Surrogate-model predictions for real and hypothetical materials (not simulated directly):

| Formula | Symmetry | System | Theory | Remark | Result |
|---|---|---|---|---|---|
| dilithium metasilicate | Cmc21 | substitutional N impurity at the O site (NO), growth conditions most conducive to defect formation | ML-r²SCAN with HSE06 band edges | further charges may be stable | formation energy ΔEf with the Fermi level at the center of the bandgap 1.25 eV |
| stack with a mixed oxide of europium (75%) and scandium (25%) between amorphous SiO2 and amorphous HfO2 | - | - | ML-DFT (r2SCAN) | a learned potential made the glass; this method failed a lab check; the HfO2 is largely crystalline | threshold voltage shift -0.346 V |
| Sn(SO4)F2 | P-42c | - | ML-r²SCAN+rVV10, averaged at 300 K | - | mean hole effective mass mh* 5.0 m0 |
| MgTe6O13 (3-2-12) | R-3 | - | ML-DFT (r2SCAN) | - | surface energy per unit area 0.41 J/m^2 |
| Pd2SnS3 (10-13) | P-3m1 | - | ML-DFT (r2SCAN) | - | surface energy per unit area 0.45 J/m^2 |
| Fe3Ge on Ge(111) | - | - | ML-r²SCAN with HSE06 band edges | this method failed a lab check | electron barrier height 0.56 eV |
| Rb2Be3S4 | Ibam | pair of Rb_S and S_Rb antisite defects, charge: 0 | ML-r²SCAN+rVV10 | - | energy cost of swapping two nearby atoms 6.47 eV |
| junction between In0.25Al0.625Ga0.125N and Ga0.75Al0.25N, pseudomorphic on GaN(10−10) | - | - | ML-HSE06 + SOC | this method failed a lab check | CBO (second layer relative to the first layer) 0.27 eV |
| TcMg3 on amorphous Al2O3 | - | - | ML-DFT (r2SCAN) | a learned potential made the glass; this method failed a lab check | effective workfunction Φ_eff 3.36 eV |
| Sr3ZnSi3 | Imm2 | - | ML-DFT (r2SCAN) | - | estimated band gap 0.00 eV |
| CaCdSi2O6 | P-1 | - | ML-DFT (r2SCAN) | - | E_f -2.83 eV per atom |
| La3ScO6 | Ia-3 | - | ML-DFT (r2SCAN) | - | conduction-band effective mass 0.76 m0 |
| junction between Ga0.1875In0.8125As and Al0.9375In0.0625As, pseudomorphic on AlSb(001) | - | - | ML-HSE06 + SOC | this method failed a lab check | VBO (first layer relative to the second layer) 0.20 eV |
| ML PdSe2/Pt(111) | - | - | ML-r²SCAN+rVV10 | - | Wad (unrelaxed) 1.78 J/m^2 |
| As65S5Sb9Se21 glass | - | - | an ML model of a learned potential | - | ρ 4.58 g cm⁻³ |
| ScSe2 | C2/m | - | ML-r²SCAN+D4 | - | shear modulus μ 26.8 GPa |